an ML model of a dielectric-dependent hybrid + spin-orbit coupling gives the junction between CaSn$_{0.5}$Ge$_{0.5}$O$_{3}$ and YGa$_{0.75}$Lu$_{0.25}$O$_{3}$ grown on Ca$_{0.5}$Pb$_{0.5}$Zr$_{0.5}$Ge$_{0.5}$O$_{3}$(001) (remark: this method failed a lab check) a conduction-band edge of YGa$_{0.75}$Lu$_{0.25}$O$_{3}$ above that of CaSn$_{0.5}$Ge$_{0.5}$O$_{3}$ of 2.40 eV.
an ML model of a dielectric-dependent hybrid + spin-orbit coupling predicts that the junction between β-AlGaO$_{3}$ and β-Ga$_{2}$O$_{3}$ grown on β-AlIn$_{0.25}$Ga$_{0.75}$O$_{3}$($\bar{2}$01) (remark: this method failed a lab check) has a conduction-band edge of β-Ga$_{2}$O$_{3}$ above that of β-AlGaO$_{3}$ of -0.84 eV.
an ML model of a dielectric-dependent hybrid + spin-orbit coupling predicts that the junction between β-In$_{0.25}$Ga$_{1.75}$O$_{3}$ and β-Al$_{1.5}$Ga$_{0.5}$O$_{3}$ grown on β-Ga$_{2}$O$_{3}$(001) (remark: this method failed a lab check) has a conduction-band edge of β-Al$_{1.5}$Ga$_{0.5}$O$_{3}$ above that of β-In$_{0.25}$Ga$_{1.75}$O$_{3}$ of 1.42 eV.
an ML model of a dielectric-dependent hybrid + spin-orbit coupling predicts that the junction between SrTi$_{0.25}$Ge$_{0.75}$O$_{3}$ and K$_{0.5}$Na$_{0.5}$TaO$_{3}$ grown on SrSn$_{0.75}$Ti$_{0.25}$O$_{3}$(001) (remark: this method failed a lab check) has a conduction-band edge of K$_{0.5}$Na$_{0.5}$TaO$_{3}$ above that of SrTi$_{0.25}$Ge$_{0.75}$O$_{3}$ of -0.20 eV.
an ML model of a dielectric-dependent hybrid + spin-orbit coupling gives the junction between β-Al$_{0.25}$In$_{0.25}$Ga$_{1.5}$O$_{3}$ and β-In$_{0.5}$Ga$_{1.5}$O$_{3}$ grown on β-In$_{0.25}$Ga$_{1.75}$O$_{3}$($\bar{2}$01) (remark: this method failed a lab check) a conduction-band edge of β-In$_{0.5}$Ga$_{1.5}$O$_{3}$ above that of β-Al$_{0.25}$In$_{0.25}$Ga$_{1.5}$O$_{3}$ of -0.20 eV.
an ML model of a dielectric-dependent hybrid + spin-orbit coupling gives the junction between β-Al$_{0.5}$In$_{0.25}$Ga$_{1.25}$O$_{3}$ and β-Al$_{1.25}$Ga$_{0.75}$O$_{3}$ grown on β-Al$_{0.5}$Ga$_{1.5}$O$_{3}$($\bar{2}$01) (remark: this method failed a lab check) a conduction-band edge of β-Al$_{1.25}$Ga$_{0.75}$O$_{3}$ above that of β-Al$_{0.5}$In$_{0.25}$Ga$_{1.25}$O$_{3}$ of 0.80 eV.
an ML model of a dielectric-dependent hybrid + spin-orbit coupling gives the junction between K$_{0.5}$Na$_{0.5}$SbO$_{3}$ and PbZrO$_{3}$ grown on LaGaO$_{3}$(001) (remark: this method failed a lab check) a conduction-band edge of PbZrO$_{3}$ above that of K$_{0.5}$Na$_{0.5}$SbO$_{3}$ of 2.46 eV.
an ML model of a dielectric-dependent hybrid + spin-orbit coupling predicts that the junction between LaScO$_{3}$ and LaSc$_{0.25}$In$_{0.75}$O$_{3}$ grown on PbSnO$_{3}$(001) (remark: this method failed a lab check) has a conduction-band edge of LaSc$_{0.25}$In$_{0.75}$O$_{3}$ above that of LaScO$_{3}$ of -0.53 eV.